Calculated results with some random noise added

| crystal | symmetry | case | functional | remark | result |
|---|---|---|---|---|---|
| 4H-SiC | - | Mg on the Si site paired with substitutional O on the C sublattice | approximate HSE06 | - | transition level below conduction band (0/-1) -0.06 eV |
| monoclinic HfO2 | P21/c | single Ca atom replacing Hf as a nearest neighbour of the N-on-O substitution | approximate HSE06 | the host may rearrange around Ca_Hf–N_O(+5); Ca_Hf–N_O(+5) may not be converged; the host may rearrange around Ca_Hf–N_O(+4); Ca_Hf–N_O(+4) may not be converged | depth of the +5/+4 level below the CBM 5.65 eV |